{"formula": "Sr₂InAlO₅", "sg": "Cmc2₁", "case": "at T = 300 K", "xc": "ML-r²SCAN", "phonon thermal conductivity of the isotopically pure crystal [W m-1 K-1]": 4.3}
{"formula": "LaMgGeBr", "sg": "R3̄m", "xc": "ML-r²SCAN+rVV10", "effective mass (holes) [m₀]": 2.36}
{"formula": "InI2", "sg": "Pnna", "xc": "ML-r²SCAN+rVV10", "effective mass (holes) [m₀]": 1.70}
{"formula": "Tl2O2(CN2)", "sg": "P-3m1", "xc": "ML-r²SCAN", "εs": 17.9}
{"formula": "LiBAsS", "sg": "Cc", "case": "As_B center", "xc": "ML-r²SCAN with HSE06 band edges", "remark": "further charges may be stable", "(+/0) defect level above the top of the valence band [eV]": 0.71}
{"formula": "Bi(011̄2)/single-layer SnS contact", "xc": "ML-r²SCAN+rVV10", "Wad (unrelaxed) [J m⁻²]": 0.43}
{"formula": "amorphous Ni36Ta34Hf20Ge10 oxide", "xc": "ML-r²SCAN", "remark": "a learned potential made the glass", "static dielectric constant ε0": 15.6}
{"formula": "SrLaAsSe", "sg": "R3m", "case": "Mg_La center, Δμ at the growth limit of lowest defect ΔHf", "xc": "ML-r²SCAN+rVV10 with HSE06 band edges", "remark": "further charges may be stable", "defect formation energy with EF halfway between the VBM and CBM [eV]": 1.19}
{"formula": "C₃₂H₃₄N₄O₆", "sg": "P1̄", "xc": "ML-r²SCAN+rVV10", "effective mass (holes) [m₀]": 10.2}
{"formula": "amorphous Ba78Si22 oxide", "xc": "ML-r²SCAN with HSE06's shift", "remark": "a learned potential made the glass; this method failed a lab check", "predicted Tauc gap [eV]": 4.31}
{"formula": "Ca₂(SO₄)(OH)₂", "sg": "C2/c", "xc": "ML-r²SCAN", "electronic dielectric constant": 2.68}
{"formula": "a-SiSnBON (20.8 at.% Si, 12.5 at.% Sn, 2.5 at.% B, 52 at.% O and 12.2 at.% N)", "xc": "ML-r²SCAN with HSE06's shift", "remark": "a learned potential made the glass; this method failed a lab check", "predicted Tauc gap [eV]": 3.75}
{"formula": "Immm K2PtS2(011) on Amm2 BaTiO3(100)", "xc": "ML-r²SCAN+rVV10 with HSE06 band edges", "ΔEv (K₂PtS₂ relative to BaTiO₃) [eV]": 2.56}
{"formula": "Ru(0001) in contact with CrB-structured TaB(101)", "xc": "ML-r²SCAN+rVV10", "remark": "this method failed a lab check", "ideal work of separation (W_sep) [J m⁻²]": 4.97}
{"formula": "TaAs₂(201̄) on Bi₂Se₃(0001)", "xc": "ML-r²SCAN+rVV10 with HSE06 band edges", "remark": "this method failed a lab check", "n-type Schottky barrier height [eV]": -0.63}
{"formula": "KLi₃GeO₄", "sg": "P1̄", "case": "Li_K center, Δμ at the growth limit of lowest defect ΔHf", "xc": "ML-r²SCAN with HSE06 band edges", "remark": "further charges may be stable", "defect formation energy with EF halfway between the VBM and CBM [eV]": 0.52}